Predictions of a model fitted to DFT (not calculations):

Task: estimate the ML-r²SCAN+rVV10 result for C3Cs4ON2S (space group P-1).
Answer: ΔHf -0.78 eV atom⁻¹

Q: What does ML-DFT-HSE06 give for amorphous Si9As25Te19Se32S15 (remark: a learned potential made the glass)?
A: The estimated band gap (tail states excluded) is 2.06 eV.

Q: What does ML-r²SCAN+rVV10 with HSE06 band edges give for I-42d MgGeP2(110)/Pnma YCrO3(100)?
A: The barrier height for holes going from MgGeP2 to YCrO3 is 1.88 eV.

Q: What does ML-DFT-r2SCAN give for TlSiAs (space group Pmn21, #31)?
A: The unscreened plasma frequency is 2.39 eV.